Surrogate-model predictions for materials that may not exist:

Pt3Zn4 (space group C2/m) was studied in ML-r2SCAN+rVV10, where its elastic stiffness constant C13 equals 120 GPa. FeNb3O6 (space group R-3) was studied in ML-r2SCAN+U, where its me* (∥ ab) equals 5.2 m_0. Hf5Si2P2 (space group Cmce) was studied in ML-r²SCAN, where its cohesive energy equals 6.41 eV/atom. The (2 0 -1) surface of Sr2SnF8 (space group C2/m) (from the bulk band edges) was studied in ML-r²SCAN, where its electron affinity χ equals 3.86 eV.